README: all listed values are machine-learned estimates of what the stated method would give and should not be cited as calculations or measurements. Some random noise has been added.

The ML-predicted DFT-r2SCAN value of the work of separation (relaxed separated slabs minus the joined interface, per unit area, with the impurity on its preferred side) for Au(111) on FeSi-structured RhSi(001) with S at a dose of 3.7e14 cm^-2 where the two meet (remark: not checked against measurements) is 0.5 J/m2.
The ML-predicted DFT-r2SCAN value of the work of separation for a layer of Cu(001) on a substrate of B-terminated aluminium diboride-structured TaB2(0001) with 2.3e14 atoms/cm² of O sandwiched between them (remark: not checked against measurements) is 2.01 J/m2.
For the work of adhesion (energy per area to part the interface into relaxed surfaces, leaving the impurity where the energy is lower) for an interface holding 2.0 atoms of S per square nanometre between Tl(0001) and sinoite-structured Si2N2O(110) (remark: this method failed its lab check), the ML-predicted r2SCAN+rVV10 value is about 0.9 J/m2.
The ML-predicted DFT-r2SCAN prediction for the separation energy per unit area (after relaxation, impurity kept on the side that minimizes the energy) of Ir(001) in contact with rock salt-structured NaF(001) across an interface containing Ti impurities at 4.3e14 cm⁻² (remark: not checked against measurements) is 1.0 J/m2.
The entry for anti-CdI2-structured Ta2C(01-12) coated with Bi(0001), with a sheet density of 1.3e15 S atoms per cm² at the boundary (remark: this method has passed no lab check, and failed one on pairs that react) records the ML-predicted r2SCAN+rVV10 interfacial work of separation as 0.5 J/m2.
For Pt(111) on rock salt-structured VN(001) with 0.64 ML of Mg between them (remark: not checked against measurements), the relaxed work of adhesion at the ML-predicted DFT-r2SCAN level of theory is about 1.3 J/m2.
The ML-predicted r2SCAN+rVV10 prediction for the relaxed work of adhesion of Sn(100) bonded to scheelite-structured HfGeO4(001) with H at an areal density of 2.1 nm^-2 in between (remark: this method failed a lab check: a work of adhesion's change between two substrates) is 0.4 J/m2.
The ML-predicted r2SCAN+rVV10 functional places the relaxed film-substrate work of separation for the Rh(111)/HfO2(001) (tetragonal zirconia type) interface after the addition of F at a dose of 6.5e14 cm^-2 (remark: this method failed a lab check: a work of adhesion's change between two substrates) at 2.2 J/m2.
The work of separation (relaxed, with the impurity staying on whichever surface gives the lower energy) for the Cu(111)/rock salt-structured HfN(001) junction incorporating S at 2/3 monolayer coverage (remark: not checked against measurements), according to ML-predicted DFT-r2SCAN, is about 0.96 J/m2.
